Machine-learning estimates (not simulated directly)

Within ML-r²SCAN+rVV10, Ba36.9Zr12.9O25.1N25.1 glass (remark: a learned potential made the glass) is found to have a tensile modulus of 41 GPa.
Within ML-r²SCAN+rVV10 with HSE06 band edges, NaCl(100) (Fm-3m) on CdS(11-20) (P63mc) is found to have a valence band discontinuity ΔE_v (positive if higher in the film) of -1.8 eV.
orthorhombic BaLa2PdO5 (No. 29) was studied in ML-r2SCAN meta-GGA, where its electron effective mass m* equals 6 m_0.
monoclinic Nb2Ir2ZrSi (No. 6) was studied in ML-r2SCAN meta-GGA, where its enthalpy of formation equals -0.8 eV per atom.
The (001) face of orthorhombic TaIrZn (No. 63) was studied in ML-GGA-PBEsol, where its vacuum work function equals 4.6 eV.
Within ML-r²SCAN+rVV10 with HSE06 band edges, AgGaS2(101) (I-42d) covered by TaS2(0001) (P63/mmc) (remark: this method failed a lab check) is found to have a Schottky barrier Φ_n of 1.8 eV.
NiMnSb(110) (F-43m) on top of AgScO2(0001) (R-3m) was studied in ML-r²SCAN+rVV10 (remark: this method failed a lab check), where its W_sep equals 1.9 J m⁻².
PdGa on top of GaN(10-10) was studied in ML-r²SCAN with HSE06 band edges (remark: this method failed a lab check), where its Schottky barrier Φ_n equals 1.3 eV.
Within ML-r²SCAN+rVV10, amorphous Hf83Zr17 oxide (remark: a learned potential made the glass) is found to have a mass density ρ_m of 8.9 g cm⁻³.
Within ML-r2SCAN meta-GGA, Ni3Be on amorphous HfO2 (remark: a learned potential made the glass; this method failed a lab check) is found to have an effective work function of 4.2 eV.
Na8LaCe7Cu8Te24 (P-1) was studied in ML-r2SCAN meta-GGA (remark: without LO-TO splitting), where its highest phonon wavenumber at q = 0 (without LO–TO splitting) equals 194 cm^-1.
Na and Ga on each other's sites in NaGa3As2Se2 (P-4m2) (charge: 0) was studied in ML-r²SCAN+rVV10, where its formation energy of a close antisite pair equals 1.8 eV.
Within ML-r2SCAN meta-GGA, tetragonal K9Zr3TeCl3O2F12 (No. 107) is found to have a bulk modulus of 30 GPa.
hexagonal Ge3As2O9 (No. 190) was studied in ML-r2SCAN meta-GGA, where its predicted bandgap equals 4.2 eV.
Within ML-r²SCAN+rVV10, the (111) face of orthorhombic PaRuGe (No. 63) is found to have a surface energy σ of 1.7 J m⁻².
rhombohedral GaAl4As5 (No. 160) (temperature: 300) was studied in ML-r²SCAN+rVV10, where its lattice contribution to the thermal conductivity at 300 K (directional average, single isotope per element, r2SCAN + BTE) equals 50 W/m-K.
Zr19.3Si10.5Mg5.3O64.9 glass was studied in ML-r²SCAN+rVV10 (remark: a learned potential made the glass), where its tensile modulus equals 113 GPa.
orthorhombic KCdAsO4 (No. 62) was studied in ML-r2SCAN meta-GGA, where its elastic shear modulus equals 29 GPa.
RbGeI3(110) (Pm-3m) on Mg3WO6(001) (P21/c) was studied in ML-r²SCAN+rVV10 with HSE06 band edges, where its valence band discontinuity ΔE_v (positive if higher in the film) equals 3.8 eV.
Within ML-r²SCAN+rVV10, the (010) surface of Cs2RbAlPAs (Ima2) is found to have an ionisation energy of 1.5 eV.
orthorhombic BeAlSiAs3 (No. 20) was studied in ML-HSEsol, where its static relative permittivity equals 10.
Within an ML model of a dielectric-dependent hybrid with spin–orbit coupling, the BiGaO3/Y0.5Bi0.5Al0.25Sc0.75O3 heterojunction on SrTiO3(001) (remark: this method failed a lab check) is found to have a conduction band discontinuity ΔE_c (positive if higher in the second layer) of 0.9 eV.
Within ML-r2SCAN meta-GGA, tetragonal Sc6HfTa2C6N3 (No. 81) is found to have a Drude plasma frequency of 3.3 eV.
Within ML-r2SCAN meta-GGA, Ti5Ge3 on GaAs(110) is found to have an energy per unit interface area of 0.6 J m⁻².
Within ML-r²SCAN+rVV10, WN(10-10) (P-6m2) on top of BeO2H2(001) (P212121) (remark: this method failed a lab check) is found to have a W_sep of 0.9 J m⁻².
Sc2GaB2 (Cmmm) was studied in ML-r2SCAN meta-GGA, where its enthalpy of formation equals -0.7 eV per atom.
Hf31.5Zr6O37.5N25 glass was studied in ML-r²SCAN+rVV10 (remark: a learned potential made the glass), where its tensile modulus equals 163 GPa.
The (14-1) face of monoclinic AcCu8Mg7O16 (No. 10) was studied in ML-r2SCAN meta-GGA, where its surface energy σ equals 0.9 J m⁻².
Within ML-r2SCAN meta-GGA, amorphous Si81Hf13N6 oxynitride with 40% N (remark: a learned potential made the glass) is found to have a static relative permittivity of 8.
Within ML-r²SCAN with hybrid band edges, an a-Hf0.8Y0.2O1.9/GaN stack (remark: a learned potential made the glass; this method failed a lab check) is found to have a conduction band discontinuity ΔE_c (positive if higher in the insulator) of 1.8 eV.
Within ML-r²SCAN+rVV10, TiTeO (P3m1) is found to have an enthalpy of formation of -1.9 eV per atom.
Nd2O3(0001) (P-3m1) on top of SiO2(001) (P41212) was studied in ML-r²SCAN+rVV10 (remark: this method failed a lab check), where its W_sep equals 2.7 J m⁻².